Crystal & Symmetry & Method & Δn(589 nm) \\
\hline
Ca$_2$AlGaB$_3$O$_8$ & Pbcm & ML-r2SCAN shifted to the HSE06 gap & 0.118 \\
YCuO$_3$ & C2/c & ML-r2SCAN+U shifted to the HSE06 gap & 0.76 \\
Tl$_2$MnF$_6$ & P6$_3$mc & ML-r2SCAN+U shifted to the HSE06 gap & 0.0173 \\
KScGeS$_3$ & P2$_1$/m & ML-r2SCAN+rVV10 shifted to the HSE06 gap & 1.08 \\
Fe(BCl$_4$)$_2$ & C2/m & ML-r2SCAN+U+rVV10 shifted to the HSE06 gap & 0.095 \\
SrUAsBr9 & P21/c & ML-r2SCAN shifted to the HSE06 gap+SOC & 0.067 \\
Ag$_3$NbTe$_4$ & Pmn2$_1$ & ML-r2SCAN+rVV10 shifted to the HSE06 gap & 0.34 \\
Sr$_2$LiReN$_4$ & P-1 & ML-r2SCAN shifted to the HSE06 gap & 0.066 \\
Ba$_2$Zn$_4$Ge$_3$Se$_{10}$ & Cmcm & ML-r2SCAN+rVV10 shifted to the HSE06 gap & 0.187 \\
C24H34O2Ca2 & P-1 & ML-r2SCAN+rVV10 shifted to the HSE06 gap & 0.231 \\
BaZnVF$_7$ & P2$_1$/c & ML-r2SCAN+U shifted to the HSE06 gap & 0.0220 \\
FeSF & Pnnm & ML-r2SCAN+rVV10 shifted to the HSE06 gap & 1.10 \\
VGeNO$_3$ & P-3 & ML-r2SCAN shifted to the HSE06 gap & 0.119 \\
CuGa$_2$AsSe$_2$ & I-4m2 & ML-r2SCAN shifted to the HSE06 gap & 0.149 \\
C$_9$H$_9$WNO$_7$ & Cc & ML-r2SCAN+rVV10 shifted to the HSE06 gap & 0.229 \\
Pb2Bi2S5 & Ima2 & ML-r2SCAN+rVV10 shifted to the HSE06 gap & 0.39 \\